Estimated by a model fitted to DFT

- m-ZrO2, Na–Co defect pair (Na_i–Co_i): ML-estimated HSE06 hybrid DFT (remark: shallow levels aren't counted) (0/+) defect level below the bottom of the conduction band 0.67 eV
- HfO2 [Pca21], Lu on Hf's site next to P on Hf's site: estimated HSE06 hybrid DFT (remark: shallow levels aren't counted) (2−/0) defect level below the bottom of the conduction band 1.7 eV